Values estimated by a neural network for possibly hypothetical materials (not simulated directly):

Calculations on tetragonal CeAlGaCoPd (#139) with ML-r2SCAN yield a lowest plasma frequency of 2.21 eV.
Calculations on Al8Ga (I4/mmm) with ML-r2SCAN yield a lowest plasma frequency of 9.19 eV.